# Values estimated by a neural network for possibly hypothetical materials (not calculations)

ML-r²SCAN run on AlCa6Zn5 (#65) finished: plasma frequency ω_p = 4.91 eV
ML-HSE06 run on LaLu3O6 (#33) finished: predicted band gap E_g = 5.85 eV
ML-r²SCAN run on Zr6FeAl2/SiGe(110) interface finished: interfacial energy = -0.34 J/m²
ML-DD-RSH-CAM run on AlO12Pr7 (#2), Mg on the Al site (Mg_Al) (remark: further charges may be stable; 4f levels left out) finished: transition level ε(0/1+) measured from the VBM = 1.33 eV
ML-r²SCAN+rVV10 with HSE06 band edges run on tetragonal Bi2O2Te(103)/cubic Sc2O3(100) heterointerface finished: valence band step from Sc2O3 to Bi2O2Te = 2.79 eV
ML-HSE06 run on As2Te5 (Cmc21) finished: predicted band gap E_g = 0.79 eV
ML-r²SCAN with HSE06 band edges run on CuSe7SiTb3 (#173), Mn on the Tb site (Mn_Tb) (remark: further charges may be stable; 4f levels left out) finished: transition level ε(1-/0) measured from the VBM = 0.55 eV
ML-r²SCAN with hybrid band edges run on Mg0.5Ta0.5O1.5N0.17 gate dielectric on 4H-SiC (remark: a learned potential made the glass; this method failed a lab check) finished: CBO (Mg0.5Ta0.5O1.5N0.17 relative to 4H-SiC) = 0.28 eV
ML-r²SCAN run on Ge4Ho2V3 (#14) finished: plasma frequency ω_p = 1.64 eV
ML-r²SCAN run on BaHLuS2 (#154) finished: CBM effective mass = 0.68 m_e
ML-r²SCAN+D3 run on melt-quenched amorphous Ga8S92 (at.%) (remark: a learned potential made the glass) finished: energy of formation = -0.06 eV atom⁻¹
ML-r²SCAN+U run on MnGe(BiO3)2 (R-3), (10-14) surface, from the bulk band edges finished: IP = 5.37 eV
ML-r²SCAN with HSE06's shift run on melt-quenched amorphous Ta2O5–WO3 (44.9 mol% Ta2O5, 55.1 mol% WO3) (remark: a learned potential made the glass; this method failed a lab check) finished: predicted Tauc bandgap E_g = 4.14 eV
ML-DD-RSH-CAM run on ordered Ge0.3125Si0.6875 (#1), Ni on the Ge site (Ni_Ge) (remark: further charges may be stable) finished: transition level ε(1-/0) measured from the VBM = 0.50 eV
ML-r²SCAN run on HfO2 with a crystalline Ti3HfC4 metal gate, interfacial oxygen 7 nm⁻² (remark: a learned potential made the glass) finished: unrelaxed W_ad = 3.18 J/m²
ML-r²SCAN+rVV10 run on melt-quenched amorphous Ga2O3–Nb2O5–Bi2O3 (63 mol% Ga2O3, 24 mol% Nb2O5, 13 mol% Bi2O3) (remark: a learned potential made the glass) finished: formation energy E_f = -2.18 eV atom⁻¹